Neural-network predictions for real and hypothetical materials:

When the (010) orthorhombic In2IrBa surface (space group Cmcm) is calculated with ML-RPBE, the adsorption energy of O by RPBE is -0.68 eV.
When the (11-20) rhombohedral CuIrNiBa surface (space group R3m) is calculated with an ML model of the study of adsorption in HSE06 (starting from r2SCAN's structures), the adsorption energy of CH3 by HSE06 is 0.25 eV.
When the (001) surface of Pd2Au (space group C2/c) is calculated with ML-r²SCAN, the adsorption energy of OOH by r2SCAN is 3.95 eV.
We ran ML-BEEF-vdW, on RPBE's structures on the (10-10) trigonal Si8BC8P surface (space group P3m1) and found that its adsorption energy of H by BEEF-vdW is -0.87 eV.
When the (001) tetragonal Ir2RhCo surface (space group I-4m2) is calculated with ML-BEEF-vdW, on RPBE's structures, the adsorption energy of H by BEEF-vdW is -0.38 eV.
We ran an ML model of the study of adsorption in HSE06+D4 (starting from r2SCAN's structures) on the (110) monoclinic Co4Fe9Al12Th3Lu6 surface (space group C2/m) and found that its adsorption energy of H by HSE06+D4 is -1.04 eV.
We ran ML-RPBE on the (010) surface of SrNbO3 (space group Cmcm) and found that its adsorption energy of N by RPBE is 0.39 eV.
When the (201) surface of Ru6ZnAl5 (space group Cmmm) is calculated with ML-RPBE, the adsorption energy of H by RPBE is -0.58 eV.
We ran ML-RPBE on the (0001) hexagonal AlTi2C surface (space group P6_3/mmc) and found that its adsorption energy of N by RPBE is -2.56 eV.
We ran ML-RPBE on the (211) surface of TiPt4P2 (space group P42/mnm) and found that its adsorption energy of H by RPBE is -0.26 eV.
We ran ML-RPBE on the (010) surface of Sn2Nb2O5 (space group Pma2) and found that its adsorption energy of O by RPBE is 0.98 eV.
We ran ML-RPBE on the (0001) hexagonal W3Bi2S6 surface (space group P6_3/mcm) and found that its adsorption energy of H by RPBE is 0.31 eV.